A machine-learned model estimated all of the following values to approximate the stated functional; they are not calculations or measurements. Some random noise has been added.

Method: surrogate HSE06; property: defect-defect binding energy; structure: Ge (Fd-3m) containing vanadium occupying one Ge site and Se substituting for Ge as nearest neighbours (remark: all defects neutral); value: 1.6 eV.
For Pb(111) on B-ended TaB2(0001) (aluminium diboride structure) with H at 0.43 monolayer coverage between them (remark: not checked against measurements), the surrogate r2SCAN relaxed work of separation is 0.56 J/m2.
For a vacancy decorated with one P and three Zn on adjacent substitutional sites in silicon, the overall cluster binding energy (all species neutral, positive when more stable than the fully separated parts) expected from surrogate HSE06 is about 6.5 eV.
The predicted work of separation (relaxed, with the impurity staying on whichever surface gives the lower energy) for an overlayer of Ni(111) on ZrO2(101) (tetragonal zirconia structure) with a sheet density of 4.4e14 B atoms per cm² at the buried interface (remark: not checked against measurements), using surrogate r2SCAN, is 1.84 J/m².
Surrogate HSE06 binding energy (cost of moving the two defects far apart, all species neutral) for a pair of adjacent defects in anatase TiO2 comprising an extra Cu atom between lattice sites and an extra Al atom between lattice sites: 0.2 eV.
We consider an interstitial Li atom and Sr substituting for In in adjacent positions in the bixbyite In2O3 lattice (remark: all defects neutral), for which the surrogate HSE06 pairwise binding energy is 2.6 eV.
Surrogate HSE06 binding energy (energy released when two neutral defects form a neutral pair) for the nearest-neighbour pair of Hf substituting for Ge and one Al atom in place of a host Si atom in SiGe, ordered as zinc blende (the real alloy is random): 0.11 eV.
Here the binding energy (drop in energy from two distant neutral defects to one neutral pair) for the 1NN complex of an interstitial Li atom with Bi substituting for Ga in GaP (F-43m) is given by surrogate HSE06 as about 0.8 eV.
[surrogate r2SCAN+rVV10] The separation energy per unit area (after relaxation, impurity kept on the side that minimizes the energy) for a layer of Ni(001) on a substrate of spinel-type MgGa2O4(001) with an amount of Cl equivalent to 0.24 ML sandwiched between them (remark: this method failed a lab check: a work of adhesion's change between two substrates) is 0.35 J/m².
Within the surrogate r2SCAN+rVV10 approximation, the separation energy per unit area (after relaxation, impurity kept on the side that minimizes the energy) for Al(111)/HfO2(001) (tetragonal zirconia structure) with 2.4 Cr atoms per square nanometre between film and substrate (remark: this method failed a lab check: a work of adhesion's change between two substrates) takes the value about 1.3 J/m².
For the defect binding energy (pair and separate parts all uncharged, positive means bound) for an extra N atom between lattice sites directly beside Co at an interstitial site in MgO (Fm-3m), the surrogate HSE06 value is 4.97 eV.
With exchange and correlation described by surrogate HSE06, the neutral-pair binding energy for one Cu atom in place of a host Ge atom directly beside Pt occupying one Ge site in germanium is -0.1 eV.
